# A fitted model's guesses for possibly hypothetical materials

Compound	Symmetry	System	Method	Remark	Result
BaNiSiS4	P-4m2	-	ML-r2SCAN	-	shear modulus μ 17.2 GPa
F-43m ZnSe(110) on Pm-3m YbHg(110)	-	-	ML-r2SCAN+rVV10	this method failed a lab check	interfacial work of separation 1.41 J m⁻²
Ni$_{2}$Te$_{4}$Br	C2/m, no. 12	-	ML-r2SCAN+rVV10	-	predicted energy band gap 0.00 eV
Li5NF2	Immm	(001) surface, from the bulk band edges	ML-r2SCAN	-	ionization potential (IP) 3.02 eV